Values estimated by a neural network for possibly hypothetical materials (not first-principles results)

* Cs3MnGeCl7 (space group I4/mmm): ML-r2SCAN+rVV10 elastic shear modulus 12.7 GPa
* Li3Sc4TeP3Pt (space group Pmmn), (1 0 0) surface plane: ML-DFT-r2SCAN surface energy σ 0.80 J/m2
* Na(110)/HfSi(001) stack, coincidence cell 2: ML-r2SCAN+rVV10 (remark: this method failed a lab check) work per unit area to separate the interface into two free surfaces 1.12 J/m2
* zinc pyrovanadate (Zn2V2O7) (space group C2/m), Ti incorporated on the vanadium sublattice: an ML model of the study of a defect (r2SCAN, against HSE06's band edges, with one trapped carrier's self-interaction removed) (remark: further charges may be stable) defect formation energy (DFE) with EF at the center of the band gap, under defect-favoring growth conditions 1.17 eV
* Pnma Cr3C2(001) on F-43m ZnTe(111)B, fit 2: ML-r2SCAN+rVV10 (remark: this method failed a lab check) work per unit area to separate the interface into two free surfaces 2.01 J/m2
* PtSnS (space group Pca21): ML-DFT-r2SCAN static dielectric constant 23.7
* crystalline PtCa electrode on HfO2, with 2 interfacial O atoms per nm²: ML-DFT-r2SCAN (remark: a learned potential made the glass; this method failed a lab check) effective metal work function 3.74 eV
* non-crystalline S0.89Sb0.06Se0.05: ML-r2SCAN+D3 (remark: a learned potential made the glass) predicted Eg excluding tail states 2.16 eV